Machine-learning estimates, not calculations

Within estimated r2SCAN+rVV10, rhombohedral PdCoO2 (01-15) on B2 LiTl (111) is found to have a W_sep of 2.62 J/m^2.